These calculated values have been blurred a little, so none is exact.

In the approximate HSE06 description of Se in place of As or P at the interface of In0.5Ga0.5As on InP(001) (1.43×10¹⁴ per cm²), the partitioning energy (bulk In0.5Ga0.5As minus bulk InP) is about -0.1 eV.
For Mg in place of Ge or Si at the interface of Ge on Si0.25Ge0.75(001) (1.59×10¹⁴ per cm²) (remark: the alloy is an ordered stand-in), approximate r²SCAN gives the partitioning energy (bulk Ge minus bulk Si0.25Ge0.75) as about -0.25 eV.
At the approximate HSE06 level, the partitioning energy (bulk Si0.5Ge0.5 minus bulk Si) for phosphorus substituted for germanium or silicon at the interface of Si0.5Ge0.5 grown on Si(110) (1.19×10¹⁴ per cm²) (remark: the alloy is an ordered stand-in) is about 0.01 eV.
Checked the approximate HSE06 partitioning energy (bulk Si0.5Ge0.5 minus bulk Ge) for magnesium replacing germanium or silicon at the interface of Si0.5Ge0.5 grown on (001)-oriented germanium (1.55×10¹⁴ per cm²) (remark: the alloy is an ordered stand-in) and got about 0.36 eV.
This section concerns B incorporated on Ge or Si sites at the boundary between the Ge layer and the underlying Si(001) (1.69×10¹⁴ per cm²), whose transfer energy from bulk Si to bulk Ge in approximate r²SCAN is about -0.39 eV.
Property: partitioning energy (bulk Al0.25Ga0.75As minus bulk GaAs); system: interfacial As-site S in the Al0.25Ga0.75As/GaAs(001) heterostructure (1.56×10¹⁴ per cm²); approximate HSE06 value: about -0.02 eV.
The partitioning energy (bulk GaAs minus bulk Ge) that approximate r²SCAN assigns to Cu as an interstitial at the interface of GaAs on Ge(001) (1.55×10¹⁴ per cm²) (remark: another sort of site lies lower) is 0.2 eV.
Approximate r²SCAN partitioning energy (bulk Si0.5Ge0.5 minus bulk Ge) for carbon replacing germanium or silicon at the interface of Si0.5Ge0.5 grown on (001)-oriented germanium (1.55×10¹⁴ per cm²) (remark: the alloy is an ordered stand-in): about -0.11 eV.
The entry for interfacial N-site Te in the Al0.25Ga0.75N/GaN(0001) heterostructure (2.85×10¹⁴ per cm²) records the approximate r²SCAN partitioning energy (bulk Al0.25Ga0.75N minus bulk GaN) as 0.3 eV.
In the approximate r²SCAN description of interfacial N-site Sb in the AlN/GaN(0001) heterostructure (2.85×10¹⁴ per cm²), the partitioning energy (bulk AlN minus bulk GaN) is about 2.2 eV.
Approximate HSE06 predicts the partitioning energy (bulk In0.5Ga0.5As minus bulk InP) for Mg substituting for Ga or In at the In0.5Ga0.5As/InP(001) interface (1.43×10¹⁴ per cm²) to be -0.20 eV.
Approximate HSE06 predicts the partitioning energy (bulk Si0.5Ge0.5 minus bulk Si) for S in place of Ge or Si at the interface of Si0.5Ge0.5 on Si(001) (1.69×10¹⁴ per cm²) (remark: the alloy is an ordered stand-in) to be about -0.01 eV.
With exchange and correlation described by approximate r²SCAN, the partitioning energy (bulk GaP minus bulk Si) for the lithium interstitial defect at the interface formed by GaP on the (001) face of silicon (1.69×10¹⁴ per cm²) is about 0.4 eV.
